Output of a DFT surrogate for materials that may not exist:

In0.25Al0.75As0.625P0.375/InxAl1−xP (x = 0.9375) heterojunction grown on GaAs(001) | ML-HSE06+SOC (remark: this method failed a lab check) | valence-band offset (In0.25Al0.75As0.625P0.375 minus In0.9375Al0.0625P) -0.15 eV
GaAs/HgxMg1−xS (x = 0.125) heterojunction grown on In0.5625Ga0.4375P(001) | ML-HSE06+SOC (remark: this method failed a lab check) | valence-band offset (GaAs minus Hg0.125Mg0.875S) 2.05 eV
In0.25Ga0.75As0.75Sb0.25/ZnS1−xTex (x = 0.6875) heterojunction grown on InP(110) | ML-HSE06+SOC (remark: this method failed a lab check) | valence-band offset (In0.25Ga0.75As0.75Sb0.25 minus ZnS0.3125Te0.6875) 0.57 eV
GaSb/In0.8125Al0.1875As0.5Sb0.5 heterojunction grown on GaSb(001) | ML-HSE06+SOC (remark: this method failed a lab check) | valence-band offset (GaSb minus In0.8125Al0.1875As0.5Sb0.5) 0.24 eV
AlxGa1−xAs (x = 0.6875)/InP heterojunction grown on GaAs(110) | ML-HSE06+SOC (remark: this method failed a lab check) | valence-band offset (Al0.6875Ga0.3125As minus InP) -0.14 eV
InxAl1−xP (x = 0.3125)/In0.25Al0.6875Ga0.0625As0.875P0.125 heterojunction grown on GaAs(110) | ML-HSE06+SOC (remark: this method failed a lab check) | valence-band offset (In0.3125Al0.6875P minus In0.25Al0.6875Ga0.0625As0.875P0.125) -0.50 eV
InAs1−xSbx (x = 0.0625)/InxAl1−xSb (x = 0.375) heterojunction grown on InP(110) | ML-HSE06+SOC (remark: this method failed a lab check) | valence-band offset (InAs0.9375Sb0.0625 minus In0.375Al0.625Sb) -0.50 eV
Zn0.0625Cd0.4375Mg0.5Se/CdxMg1−xTe (x = 0.6875) heterojunction grown on CdTe(001) | ML-HSE06+SOC (remark: this method failed a lab check) | valence-band offset (Zn0.0625Cd0.4375Mg0.5Se minus Cd0.6875Mg0.3125Te) -0.57 eV
Hg0.625Cd0.375Se/In0.5Al0.5As0.5Sb0.5 on GaSb(001) | ML-HSE06+SOC (remark: this method failed a lab check) | valence-band offset (Hg0.625Cd0.375Se minus In0.5Al0.5As0.5Sb0.5) -0.46 eV
AlAs0.1875P0.8125/GaAs on ZnS(110) | ML-HSE06+SOC (remark: this method failed a lab check) | valence-band offset (AlAs0.1875P0.8125 minus GaAs) -1.19 eV
In0.3125Ga0.6875As0.3125Sb0.6875/AlSb on InP(001) | ML-HSE06+SOC (remark: this method failed a lab check) | valence-band offset (In0.3125Ga0.6875As0.3125Sb0.6875 minus AlSb) 0.30 eV
ZnO/In0.25Al0.625Ga0.125N on GaN(0001) | ML-HSE06+SOC (remark: this method failed a lab check) | valence-band offset (ZnO minus In0.25Al0.625Ga0.125N) 0.24 eV
Hg0.6875Zn0.1875Cd0.125S0.1875Te0.8125/Hg0.5Cd0.5Se0.0625Te0.9375 heterojunction grown on CdTe(001) | ML-HSE06+SOC (remark: this method failed a lab check) | valence-band offset (Hg0.6875Zn0.1875Cd0.125S0.1875Te0.8125 minus Hg0.5Cd0.5Se0.0625Te0.9375) 0.08 eV
InxGa1−xP (x = 0.3125)/Si heterojunction grown on Si(110) | ML-HSE06+SOC (remark: this method failed a lab check) | valence-band offset (In0.3125Ga0.6875P minus Si) 0.06 eV
AlSb/ZnSe1−xTex (x = 0.1875) heterojunction grown on InP(001) | ML-HSE06+SOC (remark: this method failed a lab check) | valence-band offset (AlSb minus ZnSe0.8125Te0.1875) 1.09 eV
InxGa1−xAs (x = 0.25)/InxGa1−xP (x = 0.4375) heterojunction grown on GaAs(001) | ML-HSE06+SOC (remark: this method failed a lab check) | valence-band offset (In0.25Ga0.75As minus In0.4375Ga0.5625P) 0.57 eV